Values estimated by a neural network for known or invented materials:

ML-r²SCAN gives Ra₂Nb₂O₇ (010) (#36) an ionization energy of 6.91 eV.